# ML estimates for known or invented materials (not first-principles results)

ML-hybrid DFT (HSE06) run on Cu6Ag4Sn5Te5Se10 in P-1, antimony at the tin position (remark: further charges may be stable) finished: transition level above valence band (+1/0) = 0.4 eV
ML-r²SCAN+rVV10 run on Fm-3m KBr(110) on P-3m1 La2O3(0001) (remark: this method failed a lab check) finished: work of separation = 0.4 J/m²
ML-DFT (r2SCAN) run on Mg60B36Mo4 glass (remark: a learned potential made the glass) finished: density = 2.3 g/cm³
ML-DFT (r2SCAN) run on Mg2HgCd2Se5 in C2 finished: electronic permittivity by r2SCAN = 5.9
ML-r²SCAN+rVV10 run on amorphous Ge10Te50S37Se3 (remark: a learned potential made the glass) finished: formation energy = 0.0 eV/atom
ML-r²SCAN+rVV10 run on hafnium oxide (111) (Fm-3m) covered by silver cobalt oxide (10-10) (P6_3/mmc), fit 2 (remark: this method failed a lab check) finished: work of separation = 0.9 J/m²
ML-hybrid DFT (HSE06) run on La3TiO7 in P2_1/m finished: electronic permittivity = 4.7
ML-DFT (r2SCAN) run on Mg2SrO3 in Imm2, temperature: 300 finished: mean lattice thermal conductivity with one isotope of each element at 300 K by the Boltzmann equation in r2SCAN = 11 W/(m K)
ML-r²SCAN+rVV10 run on amorphous Ga71Si22N7 at 2.388 g/cm³ (remark: a learned potential made the glass) finished: formation energy = 0.1 eV/atom
ML-hybrid DFT (HSE06) run on CaGe2O5 in P-1, Tb on Ca's site (remark: further charges may be stable; 4f levels left out) finished: transition level above valence band (+1/0) = 4.6 eV
ML-HSE06 on a learned potential's paths run on Sn2BAs in I-42d, interstitial arsenic (As(i)) diffusion, path: the easiest finished: migration barrier = 0.7 eV
ML-DFT (r2SCAN) run on BaCa4Ga2AgIr3 in P1, (1-10) surface finished: surface energy = 0.8 J/m²